Approximate values from a learned model for known or invented materials:

[ML-r²SCAN+rVV10 with HSE06 band edges] trigonal SrZn2As2(0001)/cubic ZrO2(111) stack: valence offset (film less substrate) = 3.95 eV